Machine-learning estimates, not calculations

Q: What does surrogate r2SCAN+rVV10 give for tetragonal NbP(101) on top of cubic LaH₂(110)?
A: The W_sep is 2.08 J/m^2.

Task: estimate the surrogate r2SCAN+rVV10 result for fcc Pb(111) on top of cubic BaZrO₃(110) (remark: this method failed a lab check: work of separation).
Answer: W_sep 0.55 J/m^2

Q: What does surrogate r2SCAN+rVV10 give for the baddeleyite-type HfO₂(001)/Ir(001) interface (remark: this method failed a lab check: a work of adhesion's change between two substrates)?
A: The W_sep is 1.82 J/m^2.

Task: estimate the surrogate r2SCAN+rVV10 result for tetragonal Ti₂N(110) on top of trigonal Pd₃P₂S₈(0001) (remark: this method failed a lab check: work of separation).
Answer: W_sep 4.01 J/m^2

Q: What does surrogate r2SCAN+rVV10 give for tetragonal Nb₄N₅(001) on top of Cu3Au-type PaIr₃(111)?
A: The W_sep is 2.74 J/m^2.

Task: estimate the surrogate r2SCAN+rVV10 result for the quartz-type GeO₂(0001)/Pb(001) interface (remark: this method failed a lab check: a work of adhesion's change between two substrates).
Answer: W_sep 0.38 J/m^2

Task: estimate the surrogate r2SCAN+rVV10 result for P21/c Co2Al9(101) on Cmcm DyCl3(001) (remark: this method failed a lab check: work of separation).
Answer: W_sep 0.62 J/m^2

Q: What does surrogate r2SCAN+rVV10 give for hexagonal Ho(0001) on top of cubic NbO(100)?
A: The W_sep is 3.13 J/m^2.

Task: estimate the surrogate r2SCAN+rVV10 result for marcasite-type NiSb₂(010) on top of D0a TaNi₃(010).
Answer: W_sep 2.9 J/m^2

Q: What does surrogate r2SCAN+rVV10 give for hexagonal Zr(0001) on top of cubic MgAu(100)?
A: The W_sep is 3.16 J/m^2.

Q: What does surrogate r2SCAN+rVV10 give for rhombohedral RbLuSe₂(0001) on top of rhombohedral KLaO₂(0001)?
A: The W_sep is 0.96 J/m^2.

Task: estimate the surrogate r2SCAN+rVV10 result for Cmcm V2B3(111) on P4/mmm FePt(101).
Answer: W_sep 3.66 J/m^2